Values estimated by a neural network

When orthorhombic AuBiCu2O3 in P212121, no. 19 is calculated with ML-r2SCAN, quasi-harmonic to first order, the average linear CTE at room temperature (r2SCAN) is 7 ppm/K.
We ran ML-r2SCAN, quasi-harmonic to first order on V6CoRh in Pm-3 and found that its average linear CTE at room temperature (r2SCAN) is 7 ppm/K.
When tetragonal TiPdO3 in P4mm, no. 99 is calculated with ML-r²SCAN, the average linear thermal expansivity at room temperature is 5 ppm/K.
When tetragonal Sn2Al4Ti9C6 in P-4m2, no. 115 is calculated with ML-r2SCAN, quasi-harmonic to first order, the average linear CTE at room temperature (r2SCAN) is 8 ppm/K.